Surrogate-model predictions

At the ML-estimated r2SCAN+rVV10 level, Pa-3 SrN2O6(110) on F-43m ZnS(110) shows an interfacial work of separation of 0.34 J/m^2. At the ML-estimated r2SCAN+rVV10 level, the ZrSi$_{2}$(010)/LiPb(11$\bar{2}$0) interface shows an interfacial work of separation of 1.84 J/m^2. At the ML-estimated r2SCAN+rVV10 level, the hexagonal Co(10$\bar{1}$0)/TiCoSb(110) interface (remark: this method failed a lab check: work of separation) shows an interfacial work of separation of 3.38 J/m^2. According to ML-estimated r2SCAN+rVV10, the tetragonal YSi$_{2}$(001)/Pt$_{3}$Si(11$\bar{1}$) interface has an interfacial work of separation of 3.65 J/m^2. At the ML-estimated r2SCAN+rVV10 level, the PdHg(101)/ScPt$_{3}$(110) interface shows an interfacial work of separation of 2.81 J/m^2. According to ML-estimated r2SCAN+rVV10, Pm-3m LaAlO3(110) on Fd-3m La2Zr2O7(110) has an interfacial work of separation of 1.44 J/m^2. According to ML-estimated r2SCAN+rVV10, I4/mmm Ca2ZnN2(001) on Pa-3 PtP2(100) has an interfacial work of separation of 0.98 J/m^2. At the ML-estimated r2SCAN+rVV10 level, the SrMg$_{2}$N$_{2}$(0001)/ZnSiO$_{3}$(110) interface shows an interfacial work of separation of 1.35 J/m^2.